Values estimated by a neural network for materials that may not exist (not calculations)

* a-SiO$_2$/a-HfO$_2$ heterostructure with a ternary oxide interlayer of 75 cation% Nb and 25 cation% U: ML-r2SCAN (remark: a learned potential made the glass; this method failed a lab check; the HfO2 is largely crystalline) threshold shift -0.259 V
* trigonal BaPdTeO$_6$ in P312, N replacing Te: ML-r2SCAN with HSE06 band edges (remark: further charges may be stable) transition level above valence band (0/-1) 2.05 eV
* amorphous 45.6SiO$_2$–37.4ZrO$_2$–17Ta$_2$O$_5$ (mol%): ML-r2SCAN (remark: a learned potential made the glass) static dielectric constant 11.4
* interface of InAs with In$_{0.75}$Al$_{0.125}$Ga$_{0.125}$As$_{0.75}$Sb$_{0.25}$ (substrate: In$_{0.5}$Ga$_{0.5}$As(001)): ML-HSE06 + SOC (remark: this method failed a lab check) hole barrier from the first layer into the second -0.21 eV